Approximate values from a learned model for materials that may not exist (not simulated directly):

InAlSe2 [P42/m], (100) surface, from the bulk band edges by ML-r2SCAN+rVV10 => ionization energy 5.54 eV
ThAgGa [P-62m, hexagonal] by ML-r²SCAN => bulk modulus 95 GPa
amorphous Sb32Te32Se36 by ML-r2SCAN+rVV10 (remark: a learned potential made the glass) => formation energy -0.08 eV/atom
La2Pt6As [C2/m] by ML-r²SCAN => bulk modulus 156 GPa
Hf$_{2}$ZrIn [P4/mmm, tetragonal] by ML-r2SCAN, from the Fermi surface => mean plasma frequency 3.65 eV
ZnP2O4 [P21/c], V on P's site, in the growth that favours it most by ML-r2SCAN+rVV10 with HSE06 band edges (remark: further charges may be stable) => formation energy with Fermi level in mid gap 2.35 eV
(20-23) K$_{2}$Cu$_{3}$Te$_{3}$ surface [P6$_{3}$/mcm, hexagonal] by ML-r2SCAN+rVV10 => surface energy 0.35 J/m²
In$_{6}$TeO$_{12}$ [R-3, rhombohedral], vanadium incorporated on the In sublattice, in the growth that favours it most by ML-r2SCAN with HSE06 band edges (remark: further charges may be stable) => formation energy with Fermi level in mid gap -0.80 eV